Approximate values: calculated results with some random noise added.

For the ε(+1/−1) − Ev of a lithium–sulfur defect pair (Li_i–S_O) in alpha-quartz O2Si (No. 154) (remark: S_O–Li_i(+1) is lower with its parts further apart; the host may rearrange around S_O–Li_i(-1)), approximate PBE0 yields 6.66 eV.
If approximate HSE06+SOC is used for the AlP/AlxGa1−xP (x = 0.8125) heterojunction, strained to Al0.8125Ga0.1875P (001), the resulting Ev(AlP) - Ev(Al0.8125Ga0.1875P) is about 0.07 eV.
The approximate r2SCAN (Ansatz, unrelaxed, spin orbit: False) number for the ΔSBH for electrons of the In-for-Ge substitution at plane 2, site 3 (2 Ge + 2 Si coordination) in a-Ti0.50(Si,Ge)0.50-on-Si0.5Ge0.5 contact sample 19 is 0.35 eV.
Using approximate r2SCAN+rVV10 with HSE06 band edges, we find that the Ec(phosphorene) - Ec(HfS2) for monolayer phosphorene stacked on monolayer HfS2 is 0.45 eV.
Modelling aluminum occupying germanium or silicon sites at the interface of silicon grown on (001)-oriented Si0.75Ge0.25 (1.66×10¹⁴ cm⁻²) (remark: the alloy is an ordered stand-in) with approximate HSE06, one finds that the interfacial segregation energy relative to bulk Si0.75Ge0.25 is about -0.01 eV.
The approximate r²SCAN value of the substitutional impurity energy on the silicon site in the second atomic plane of Si0.5Ge0.5, referenced to the principal interface site for Si0.5Ge0.5 on (111) Si with In substitution for either Ge or Si at the interface (1.95×10¹⁴ cm⁻²) (remark: the alloy is an ordered stand-in) is about -0.02 eV.
For the segregation energy relative to bulk germanium for the Li interstitial at the interface between Ge and the Si(110) substrate (0.8×10¹⁴ cm⁻²), the approximate r²SCAN value is -0.04 eV.
Checked the approximate r²SCAN interfacial segregation energy relative to bulk In0.5Ga0.5As for Cd replacing Al, Ga or In at the interface of In0.5Al0.5As grown on (001) In0.5Ga0.5As (0.72×10¹⁴ cm⁻²) and got about 0.00 eV.
The approximate PBE0 prediction for the ε(+2/+1) − Ev of a boron–aluminum defect pair (B_N–Al_B) in h-BN (No. 194) is about 1.24 eV.
For an oxygen–hydrogen defect pair (O_i–H_i) in monoclinic O2Zr (No. 14), the approximate HSE06 metastable Ec − ε(0/−1) is about 3.99 eV.
For V_Ni-mediated Cu_Ni diffusion in fcc Ni, we find the approximate r²SCAN single-vacancy formation energy to be about 1.28 eV.
In the approximate r2SCAN (VASP, unrelaxed) description of the Ga-for-Si substitution in layer 1 of a-Ti0.50Si0.50/Si interface sample 11 (site 1, NN: 3 Ti + 3 Si), the ΔSBH for electrons is about -0.03 eV.
Note that the approximate HSE06 E_mig for 3D diffusion for Pt migration by the interstitial mechanism in Al2O3 (R-3c, corundum, charge +2, unpaired electrons: 2) (remark: If the spin changes on the way, to 0 unpaired electrons, the barrier in r2SCAN could be as low as 1.50 eV; If the spin changes on the way, to 0 unpaired electrons, the barrier in HSE06 could be as low as 1.47 eV) is about 2.1 eV.
In this work, the Ev(CuAlO2) - Ev(SiO2) for rhombohedral CuAlO2(11-20)/SiO2(101) (P41212) at the approximate r2SCAN+rVV10 with HSE06 band edges level is 2.8 eV.
For a system consisting of Be on B's site next to Be on B's site in BN (F-43m), the approximate r²SCAN ε(−1/−2) − Ev is about 1.1 eV.
